Rough figures, taken from calculations and perturbed at random

Formula & Symmetry & Case & Functional & Remark & Result \\
\hline
low quartz (SiO2) & - & S on O's site next to interstitial K & approximate HSE06 & the host may rearrange around S_O–K_i(0) & binding energy (positive if they attract) (between neutral defects) 0.35 eV \\
α-Al2O3 & - & first-neighbour pair formed by one Si atom in place of a host Al atom and substitutional C on the Al site & approximate HSE06 & - & binding energy (Fermi level at the valence band's top) -0.16 eV \\
wurtzite AlN & - & Al-site Be with an adjacent Al vacancy in charge state -4 & approximate r2SCAN & The guest and the vacancy have formal charges of one sign, so they may repel, and be kept together only by the definition & kinetic barrier to long-range diffusion (within the (0 0 1) plane) 2.3 eV \\
β-Si3N4 & - & substitutional P on the Si sublattice next to a Ti_Si substitution & approximate HSE06 & some electrons of P_Si–Ti_Si(-3) may be the host's own; some electrons of P_Si–Ti_Si(-4) may be the host's own; P_Si–Ti_Si(-4) may not be converged & ε(-3/-4) − E_V 5.58 eV \\
4H-SiC & - & nearest-neighbour pair of N substituting for C and one Mg atom in place of a host Si atom & approximate HSE06 & - & binding energy (positive if they attract) (Mg_Si(0) + N_C(+1) → Mg_Si–N_C(+1)) 1.6 eV \\
baddeleyite (ZrO2) & - & complex of carbon replacing an oxygen atom and yttrium at a zirconium site & approximate HSE06 & - & +3/+2 thermodynamic level (from VBM) 2.73 eV \\
HfO2 & Pca21 & nearest-neighbor pair of Ti in place of one Hf atom and Al replacing a Hf atom & approximate HSE06 & the host may rearrange around Al_Hf–Ti_Hf(+1) & binding energy (attraction positive) for Al_Hf(0) + Ti_Hf(+1) → Al_Hf–Ti_Hf(+1) 0.59 eV \\
diamond cubic Si & - & C_i-N_i pair & approximate HSE06 & - & binding energy at E_F = the valence band's top 2.38 eV \\
zinc-blende GaAs & - & Te_As substitutional defect and the V_Ga defect on neighbouring sites & approximate HSE06 & - & transition level above valence band (-1/-2) 0.01 eV \\
c-BN & - & O occupying one N site and the N vacancy side by side & approximate HSE06 & O_N–v_N can rearrange into a lower defect; v_N can rearrange into a lower defect & binding energy (positive if they attract) (O_N(+1) + v_N(-1) → O_N–v_N(0)) 2.3 eV \\
bixbyite In2O3 & - & complex of a Ga atom occupying an In site and an extra, interstitial O atom & approximate HSE06 & - & binding energy when E_F lies at mid-gap 0.47 eV \\
wurtzite GaN & - & C-on-Ga substitution immediately neighbouring the Mn-on-Ga substitution & approximate HSE06 & - & E_C − ε(+1/0) 1.36 eV \\
C & Fd-3m & O_C-V_C pair in charge state -1, diamond-cubic, unpaired electrons: 3 & approximate r2SCAN & The lowest form's or the saddle's largest moves, in the smaller cell and then in HSE06, add up to over 0.8 Å, so HSE06's value is less sure; If the spin changes on the way, to 1 unpaired electrons, the barrier in r2SCAN could be as low as 4.81 eV; If the spin changes on the way, to 1 unpaired electrons, the barrier in HSE06 could be as low as 5.16 eV & energy barrier for diffusion (excluding formation) (in all three dimensions) 5.42 eV \\
ZnSe & F-43m & interstitial ruthenium diffusion, zinc-blende, charge 0, unpaired electrons: 2 & approximate r2SCAN & - & migration energy (in all three dimensions) 0.63 eV \\
BeO & - & Cl(O) diffusing via V(O), q = +1, wurtzite & approximate HSE06 & At the highest saddle the closed shell isn't the lowest electronic state & hopping barrier for long-range diffusion (within the (0 0 1) plane) 5.47 eV \\
orthorhombic Si2N2O & - & B on the Si site next to P on the Si site & approximate HSE06 & some electrons of B_Si–P_Si(-4) may be the host's own; B_Si–P_Si(-4) may not be converged; the host may rearrange around B_Si–P_Si(-4); some electrons of P_Si(-3) may be the host's own & binding energy evaluated at the conduction band's bottom -1.18 eV \\